ML estimates for known or invented materials

| compound | functional | remark | result |
|---|---|---|---|
| junction between Al₀.₆₂₅Ga₀.₃₇₅As₀.₃₇₅Sb₀.₆₂₅ and Al₀.₅₆₂₅Ga₀.₄₃₇₅As₀.₃₇₅Sb₀.₆₂₅ (substrate: InP(110)) | ML-HSE06+SOC | this method failed a lab check | valence band offset ΔE_v (positive if lower in Al₀.₅₆₂₅Ga₀.₄₃₇₅As₀.₃₇₅Sb₀.₆₂₅) -0.02 eV |
| junction between In₀.₁₈₇₅Ga₀.₈₁₂₅As₀.₂₅Sb₀.₇₅ and Al₀.₁₂₅Ga₀.₈₇₅As₀.₃₇₅Sb₀.₆₂₅ (substrate: GaSb(001)) | ML-HSE06+SOC | this method failed a lab check | valence band offset ΔE_v (positive if lower in Al₀.₁₂₅Ga₀.₈₇₅As₀.₃₇₅Sb₀.₆₂₅) 0.04 eV |
| junction between InₓGa₁₋ₓP (x = 0.375) and In₀.₁₈₇₅Ga₀.₈₁₂₅As₀.₆₂₅P₀.₃₇₅ (substrate: AlAs₀.₆₂₅Sb₀.₃₇₅(001)) | ML-HSE06+SOC | this method failed a lab check | valence band offset ΔE_v (positive if lower in In₀.₁₈₇₅Ga₀.₈₁₂₅As₀.₆₂₅P₀.₃₇₅) -0.24 eV |
| junction between aluminum nitride and In₀.₁₂₅Al₀.₃₁₂₅Ga₀.₅₆₂₅P (substrate: GaAs(001)) | ML-HSE06+SOC | this method failed a lab check | valence band offset ΔE_v (positive if lower in In₀.₁₂₅Al₀.₃₁₂₅Ga₀.₅₆₂₅P) -1.14 eV |
| In0.625Al0.375As0.625Sb0.375/In0.3125Ga0.6875As0.0625Sb0.9375 on GaSb(001) | ML-HSE06+SOC | this method failed a lab check | valence band offset ΔE_v (positive if lower in In₀.₃₁₂₅Ga₀.₆₈₇₅As₀.₀₆₂₅Sb₀.₉₃₇₅) -0.52 eV |
| junction between GaAs₁₋ₓPₓ (x = 0.75) and indium phosphide (substrate: AlAs(001)) | ML-HSE06+SOC | this method failed a lab check | valence band offset ΔE_v (positive if lower in InP) 0.11 eV |
| junction between InₓGa₁₋ₓN (x = 0.25) and Mg₀.₀₆₂₅Cd₀.₂₅Zn₀.₆₈₇₅O (substrate: ZnO(10−10)) | ML-HSE06+SOC | this method failed a lab check | valence band offset ΔE_v (positive if lower in Mg₀.₀₆₂₅Cd₀.₂₅Zn₀.₆₈₇₅O) 0.09 eV |
| junction between MgS₁₋ₓTeₓ (x = 0.625) and gallium antimonide (substrate: CdTe(001)) | ML-HSE06+SOC | this method failed a lab check | valence band offset ΔE_v (positive if lower in GaSb) -1.52 eV |
| In0.875Ga0.125As/Al0.625Ga0.375As0.125Sb0.875 on In0.25Al0.75As(001) | ML-HSE06+SOC | this method failed a lab check | valence band offset ΔE_v (positive if lower in Al₀.₆₂₅Ga₀.₃₇₅As₀.₁₂₅Sb₀.₈₇₅) -0.45 eV |
| junction between InₓGa₁₋ₓP (x = 0.9375) and InₓAl₁₋ₓAs (x = 0.0625) (substrate: In₀.₀₆₂₅Ga₀.₉₃₇₅P(001)) | ML-HSE06+SOC | this method failed a lab check | valence band offset ΔE_v (positive if lower in In₀.₀₆₂₅Al₀.₉₃₇₅As) 0.15 eV |
| junction between InₓGa₁₋ₓAs (x = 0.875) and ZnₓCd₁₋ₓSe (x = 0.5) (substrate: Zn₀.₃₇₅Cd₀.₆₂₅Se(001)) | ML-HSE06+SOC | this method failed a lab check | valence band offset ΔE_v (positive if lower in Zn₀.₅Cd₀.₅Se) 0.89 eV |
| GaAs0.375Sb0.625/In0.25Al0.75As on GaAs(001) | ML-HSE06+SOC | this method failed a lab check | valence band offset ΔE_v (positive if lower in In₀.₂₅Al₀.₇₅As) 1.14 eV |
| Zn0.875Mg0.125Se0.9375Te0.0625/AlAs0.75Sb0.25 on GaP(001) | ML-HSE06+SOC | this method failed a lab check | valence band offset ΔE_v (positive if lower in AlAs₀.₇₅Sb₀.₂₅) -0.93 eV |
| junction between HgₓMg₁₋ₓSe (x = 0.25) and AlₓGa₁₋ₓSb (x = 0.0625) (substrate: InAs(001)) | ML-HSE06+SOC | this method failed a lab check | valence band offset ΔE_v (positive if lower in Al₀.₀₆₂₅Ga₀.₉₃₇₅Sb) -1.72 eV |
| junction between InₓGa₁₋ₓAs (x = 0.1875) and Si₁₋ₓSnₓ (x = 0.09375) (substrate: Ge(110)) | ML-HSE06+SOC | this method failed a lab check | valence band offset ΔE_v (positive if lower in Si₀.₉₀₆₂₅Sn₀.₀₉₃₇₅) 0.01 eV |
| junction between In₀.₅Al₀.₃₇₅Ga₀.₁₂₅As and Al₀.₆₂₅Ga₀.₃₇₅As₀.₄₃₇₅Sb₀.₅₆₂₅ (substrate: InP(001)) | ML-HSE06+SOC | this method failed a lab check | valence band offset ΔE_v (positive if lower in Al₀.₆₂₅Ga₀.₃₇₅As₀.₄₃₇₅Sb₀.₅₆₂₅) -0.41 eV |